tetragonal lanthanum zinc palladium carbide (La2ZnPdC) (No. 123) | ML-r2SCAN meta-GGA | min. plasma freq.: 3.92 eV